Properties predicted by machine learning for materials that may not exist

ML-r²SCAN run on Ta7TiCo4Ir10 (space group Cm) finished: plasmonic figure of merit −ε′/ε″ at 633 nm = 0.00
ML-r²SCAN run on Hf2S (space group Pnnm) finished: plasmonic figure of merit −ε′/ε″ at 633 nm = 0.00
ML-r²SCAN run on Li2Pd3Ca5 (space group Ibam) finished: plasmonic figure of merit −ε′/ε″ at 633 nm = 1.49
ML-r²SCAN run on ordered Y5Sn1.5Ge2.5N (space group Cm) finished: plasmonic figure of merit −ε′/ε″ at 633 nm = 0.00
ML-r²SCAN run on SrLaTiGaPd4Au6 (space group Pm) finished: plasmonic figure of merit −ε′/ε″ at 633 nm = 0.13
ML-r²SCAN run on Ba2GaAu3Ni4 (space group P-4m2) finished: plasmonic figure of merit −ε′/ε″ at 633 nm = 0.28
ML-r2SCAN+rVV10 run on InSb3 (space group Pmm2) finished: plasmonic figure of merit −ε′/ε″ at 633 nm = 0.49
ML-r²SCAN run on Ti2Cu9F (space group P4/mmm) finished: plasmonic figure of merit −ε′/ε″ at 633 nm = 0.13
ML-r²SCAN run on Cu5Zn5Ga2 (space group R-3m) finished: plasmonic figure of merit −ε′/ε″ at 633 nm = 0.40
ML-r²SCAN run on Ba2Ru2ZnSb4 (space group P-4m2) finished: plasmonic figure of merit −ε′/ε″ at 633 nm = 0.09
ML-r²SCAN run on Zr7Al (space group Fm-3m) finished: plasmonic figure of merit −ε′/ε″ at 633 nm = 0.34
ML-r²SCAN run on Rh4PtZn3 (space group C2/m) finished: plasmonic figure of merit −ε′/ε″ at 633 nm = 0.51
ML-r²SCAN run on Nd6AlGa3Cu8Au (space group P-1) finished: plasmonic figure of merit −ε′/ε″ at 633 nm = 0.23
ML-r²SCAN run on RhAlSn (space group Pnma) finished: plasmonic figure of merit −ε′/ε″ at 633 nm = 0.17
ML-r²SCAN run on BaMg5Cu2 (space group Immm) finished: plasmonic figure of merit −ε′/ε″ at 633 nm = 1.13
ML-r²SCAN run on Au2SnTe (space group R3m) finished: plasmonic figure of merit −ε′/ε″ at 633 nm = 0.44
ML-r²SCAN run on BaPtRh3 (space group I4mm) finished: plasmonic figure of merit −ε′/ε″ at 633 nm = 0.45
ML-r²SCAN run on IrPt3 (space group R-3m) finished: plasmonic figure of merit −ε′/ε″ at 633 nm = 1.09
ML-r²SCAN run on La3CoIn (space group P1) finished: plasmonic figure of merit −ε′/ε″ at 633 nm = 0.08
ML-r²SCAN run on Ga6Fe5Co10Pd3 (space group P4322) finished: plasmonic figure of merit −ε′/ε″ at 633 nm = 0.18
ML-r²SCAN run on BaPdN (space group P4/mmm) finished: plasmonic figure of merit −ε′/ε″ at 633 nm = 0.06
ML-r²SCAN run on Pd2TaIn (space group P4/mmm) finished: plasmonic figure of merit −ε′/ε″ at 633 nm = 0.31
ML-r²SCAN run on La2GaSb7 (space group P4mm) finished: plasmonic figure of merit −ε′/ε″ at 633 nm = 0.07
ML-r2SCAN+rVV10 run on GaBiP (space group C2/m) finished: plasmonic figure of merit −ε′/ε″ at 633 nm = 0.05